A fitted model's guesses for possibly hypothetical materials.

When AlV2PtRh2Au2 (R3m) is calculated with ML-r2SCAN meta-GGA, the bulk modulus (K) is 191 GPa.
We ran ML-r2SCAN meta-GGA on tetragonal Sc8TiGeSb8 (P4/mmm) and found that its mean phonon frequency is 151 cm-1.